ML estimates for real and hypothetical materials

crystal & theory & remark & electron barrier from the first layer into the second [eV] \\
\hline
MgS0.4375Se0.5625–In0.1875Al0.625Ga0.1875As0.4375Sb0.5625 heterointerface, (001) orientation, at the in-plane lattice constant of InAs & ML-HSE06 + spin-orbit coupling & this method failed a lab check & -0.06 \\
In0.4375Ga0.5625As–Al0.5Ga0.5As0.5625Sb0.4375 heterointerface, (001) orientation, at the in-plane lattice constant of InP & ML-HSE06 + spin-orbit coupling & this method failed a lab check & 0.90 \\
InP–In0.25Al0.75As heterointerface, (001) orientation, at the in-plane lattice constant of InSb & ML-HSE06 + spin-orbit coupling & this method failed a lab check & 0.40 \\
AlAs0.3125Sb0.6875–GaAs0.1875Sb0.8125 heterointerface, (001) orientation, at the in-plane lattice constant of GaSb & ML-HSE06 + spin-orbit coupling & this method failed a lab check & -0.47 \\
Hg0.5625Cd0.4375Se–Zn0.75Cd0.25Se0.25Te0.75 heterointerface, (001) orientation, at the in-plane lattice constant of ZnTe & ML-HSE06 + spin-orbit coupling & this method failed a lab check & 1.45 \\
Al0.9375Ga0.0625As0.5625P0.4375–In0.5625Al0.4375As0.375P0.625 heterointerface, (001) orientation, at the in-plane lattice constant of GaAs & ML-HSE06 + spin-orbit coupling & this method failed a lab check & 0.29 \\
Hg0.125Mg0.875S/AlP on GaAs(110) & ML-HSE06 + spin-orbit coupling & this method failed a lab check & -0.01 \\
In0.3125Al0.125Ga0.5625As/AlAs0.25Sb0.75 on In0.3Ga0.7As(001) & ML-HSE06 + spin-orbit coupling & this method failed a lab check & 0.45 \\
In0.6875Ga0.3125P–In0.375Ga0.625As0.125P0.875 heterointerface, (110) orientation, at the in-plane lattice constant of Ge & ML-HSE06 + spin-orbit coupling & this method failed a lab check & 0.11 \\
ZnS0.375Se0.625–AlAs heterointerface, (110) orientation, at the in-plane lattice constant of GaAs & ML-HSE06 + spin-orbit coupling & this method failed a lab check & 0.23 \\
Mg0.1875Zn0.8125O–GaN heterointerface, (0001) orientation, at the in-plane lattice constant of GaN & ML-HSE06 + spin-orbit coupling & this method failed a lab check & 0.10 \\
In0.375Ga0.625As–Ge heterointerface, (001) orientation, at the in-plane lattice constant of GaAs & ML-HSE06 + spin-orbit coupling & this method failed a lab check & 0.30 \\
Al0.875Ga0.125As0.875P0.125–In0.3125Ga0.6875P heterointerface, (110) orientation, at the in-plane lattice constant of Ge & ML-HSE06 + spin-orbit coupling & this method failed a lab check & 0.07 \\
In0.5Ga0.5As/Al0.625Ga0.375As0.75Sb0.25 on GaAs(001) & ML-HSE06 + spin-orbit coupling & this method failed a lab check & 0.62 \\
AlAs0.125P0.75Sb0.125–In0.0625Ga0.9375As heterointerface, (110) orientation, at the in-plane lattice constant of GaAs & ML-HSE06 + spin-orbit coupling & this method failed a lab check & 0.07 \\
In0.1875Al0.125Ga0.6875As/AlP on GaAs0.625P0.375(110) & ML-HSE06 + spin-orbit coupling & this method failed a lab check & -0.25 \\